# Estimates from a network trained on simulations (not simulated directly)

ML-r2SCAN meta-GGA run on Cu2LaGe [Cmcm] finished: real part of the dielectric constant at a wavelength of 633 nm = 2.1
ML-r2SCAN meta-GGA run on La6CoZn2 [P-62m] finished: real part of the dielectric constant at a wavelength of 633 nm = -13.0
ML-r2SCAN meta-GGA run on Mg2Pd2Al3 [C2/m] finished: real part of the dielectric constant at a wavelength of 633 nm = -5.3
ML-r²SCAN+rVV10 run on ZrBi2 [Pnma] finished: real part of the dielectric constant at a wavelength of 633 nm = 10.3
ML-r2SCAN meta-GGA run on Ba5In2Ga2Ni [P2] finished: real part of the dielectric constant at a wavelength of 633 nm = 0.1
ML-r2SCAN meta-GGA run on Sr2Rh3Ge [R-3m] finished: real part of the dielectric constant at a wavelength of 633 nm = -5.8
ML-r2SCAN meta-GGA run on Ca5Ag2In [I4/mcm] finished: real part of the dielectric constant at a wavelength of 633 nm = -10.4
ML-r2SCAN meta-GGA run on CdGaBiSe [P3m1] finished: real part of the dielectric constant at a wavelength of 633 nm = 12.2
ML-r2SCAN meta-GGA run on Cu2HfAl [P63/mmc] finished: real part of the dielectric constant at a wavelength of 633 nm = 9.2
ML-r2SCAN meta-GGA run on Ba3Tl [Fm-3m] finished: real part of the dielectric constant at a wavelength of 633 nm = -5.4
ML-r2SCAN meta-GGA run on Y2MgRh [P4/mmm] finished: real part of the dielectric constant at a wavelength of 633 nm = -2.2
ML-r2SCAN meta-GGA run on AgYCuGa [F-43m] finished: real part of the dielectric constant at a wavelength of 633 nm = -2.6